These calculated values have been blurred a little, so none is exact

The Re_Rh-V_Rh pair in Rh (fcc) was studied in approximate r2SCAN, where its energy barrier for diffusion (excluding formation) (in all three dimensions) equals 2.14 eV. Within approximate r2SCAN, N_int in the -3 charge state in monoclinic ZrO2 (remark: The r2SCAN search in 96 sites also met a path whose top is at only about 1.2 eV) is found to have a migration barrier (within the (1 0 0) plane) of 2.09 eV. A complex of the F-on-O substitution and one Sr atom in place of a host Hf atom at nearest-neighbour separation in monoclinic HfO2 was studied in approximate HSE06 (remark: the host may rearrange around F_O–Sr_Hf(+2); a lower state of F_O–Sr_Hf(+2) may be missing; the host may rearrange around F_O–Sr_Hf(+1)), where its ε(+2/+1) measured down from the conduction band edge equals 5.03 eV. A single Be atom replacing Ga next to Ca occupying one Ga site in β-Ga2O3 was studied in approximate HSE06, where its ε(0/-1) − E_V equals 1.76 eV.